Machine-learning estimates for possibly hypothetical materials (not first-principles results):

Q: What does ML-DFT (r2SCAN) give for Sc22Al27Ag11Ru12 in Pmm2?
A: The max. atomic-sphere spin moment m$_s$ is 0.27 μB.